Q: What does ML-r2SCAN+rVV10 and HSE06 give for C4H10Cl2CrN2 (C2/c)?
A: The frequency ω of the strongest infrared-active mode is 1740 cm-1.

Task: estimate the ML-r2SCAN+rVV10 and r2SCAN result for ZnSiP2 (Pna21).
Answer: frequency ω of the strongest infrared-active mode 489 cm-1

Task: estimate the ML-r2SCAN result for La4O4Te3 (Amm2).
Answer: frequency ω of the strongest infrared-active mode 280 cm-1

Task: estimate the ML-r2SCAN+rVV10 and r2SCAN result for cesium platinum selenide (CsPt2Se3) (R-3m).
Answer: frequency ω of the strongest infrared-active mode 199 cm-1

Task: estimate the ML-r2SCAN+rVV10 and r2SCAN result for MgSrCaAsP (Cmc21).
Answer: frequency ω of the strongest infrared-active mode 258 cm-1

Q: What does ML-r2SCAN+rVV10 and r2SCAN give for NO2W2F13 (P-1)?
A: The frequency ω of the strongest infrared-active mode is 1326 cm-1.

Q: What does ML-r2SCAN+rVV10 and r2SCAN give for potassium lithium yttrium chloride (K2LiYCl6) (Fm-3m)?
A: The frequency ω of the strongest infrared-active mode is 305 cm-1.

Q: What does ML-PBEsol+U give for Cd2Pd3O8 (C2/m)?
A: The frequency ω of the strongest infrared-active mode is 537 cm-1.

Task: estimate the ML-r2SCAN result for ordered SiTe1.25Se0.75 (P21/c).
Answer: frequency ω of the strongest infrared-active mode 370 cm-1

Q: What does ML-r2SCAN and HSE06 give for BaEuF4 (R-3m)?
A: The frequency ω of the strongest infrared-active mode is 191 cm-1.

Task: estimate the ML-r2SCAN result for strontium bismuth fluoride (SrBi2F8) (C2/m).
Answer: frequency ω of the strongest infrared-active mode 140 cm-1

Q: What does ML-r2SCAN give for LiMgN (F-43m)?
A: The frequency ω of the strongest infrared-active mode is 456 cm-1.

Q: What does ML-r2SCAN give for barium indium tantalum oxide (Ba2InTaO6) (R-3)?
A: The frequency ω of the strongest infrared-active mode is 415 cm-1.

Q: What does ML-r2SCAN+rVV10 and r2SCAN give for zirconium sulfide (ZrS5) (Cm)?
A: The frequency ω of the strongest infrared-active mode is 210 cm-1.

Q: What does ML-r2SCAN+rVV10 and r2SCAN give for Ag2SrSiSe3O (P1)?
A: The frequency ω of the strongest infrared-active mode is 816 cm-1.

Task: estimate the ML-r2SCAN+rVV10 and r2SCAN result for BiCaSe2F (P4/nmm).
Answer: frequency ω of the strongest infrared-active mode 88 cm-1

Q: What does ML-r2SCAN and HSE06 give for silver iridium fluoride (AgIrF5) (C2/c)?
A: The frequency ω of the strongest infrared-active mode is 575 cm-1.

Q: What does ML-r2SCAN+U and HSE06 give for NaMnAuO4 (Pnma)?
A: The frequency ω of the strongest infrared-active mode is 529 cm-1.

Q: What does ML-r2SCAN+rVV10 and r2SCAN give for CSeS (C2/m)?
A: The frequency ω of the strongest infrared-active mode is 1196 cm-1.

Q: What does ML-r2SCAN+rVV10 and r2SCAN give for Cs2CdPdCl6 (I4/mmm)?
A: The frequency ω of the strongest infrared-active mode is 300 cm-1.

Q: What does ML-r2SCAN+rVV10 and r2SCAN give for ordered GeTe0.75S0.25 (P1)?
A: The frequency ω of the strongest infrared-active mode is 145 cm-1.

Task: estimate the ML-r2SCAN+rVV10 and r2SCAN result for cesium hydride (CsH) (Fm-3m).
Answer: frequency ω of the strongest infrared-active mode 327 cm-1

Task: estimate the ML-r2SCAN result for strontium calcium chromium oxide (SrCaCr2O8) (I-4m2).
Answer: frequency ω of the strongest infrared-active mode 876 cm-1

Task: estimate the ML-r2SCAN result for La4N2Te3 (C2/m).
Answer: frequency ω of the strongest infrared-active mode 408 cm-1